{"compound": "SrHfV2O8", "space_group": "#164", "system": "(10-12) face, from the bulk band edges", "method": "ML-HSE", "ionization potential [eV]": 8.62}
{"compound": "HfRu5Ga4", "space_group": "#123", "method": "ML-r²SCAN", "shear modulus [GPa]": 100}
{"compound": "C11H20AuClN4O", "space_group": "#2", "method": "ML-HSE", "predicted band gap [eV]": 4.73}
{"compound": "PtHfTeSe6", "space_group": "#6", "method": "ML-r2SCAN+rVV10", "remark": "without LO-TO splitting", "highest zone-center phonon [cm-1]": 242}
{"compound": "a-La2O3-Al2O3 (molar ratio 71:29)", "method": "ML-r2SCAN+rVV10", "remark": "a learned potential made the glass", "Young's modulus [GPa]": 85}
{"compound": "Pb4BiFeTi4O15", "space_group": "#35", "method": "ML-r2SCAN+U", "predicted band gap [eV]": 2.18}
{"compound": "Sr6MgSn(BO3)6", "space_group": "#148", "system": "(3-2-12) face", "method": "ML-r²SCAN", "ionization potential [eV]": 5.49}
{"compound": "AlxGa1−xSb (x = 0.8125)/InxGa1−xP (x = 0.875) interface, coherently strained to (110)-oriented GaSb", "method": "ML-HSE06 + SOC", "remark": "this method failed a lab check", "electron barrier from the first layer into the second [eV]": -1.14}